Values estimated by a neural network for real and hypothetical materials (not first-principles results)

| Compound | Symmetry | Case | Functional | Remark | Result |
|---|---|---|---|---|---|
| Bi$_{25}$InO$_{39}$ | P1 | substitutional Ni impurity at the Bi site, defect formation energy minimized over growth conditions | ML-r²SCAN with HSE06 band edges | further charges may be stable | formation energy (charge +1, Fermi level at VBM) 1.1 eV |
| Mg$_8$Cu$_4$Te$_3$WO$_{24}$ | R-3 | - | ML-r²SCAN shifted to the HSE06 gap | - | long-wavelength Δn 0.05 |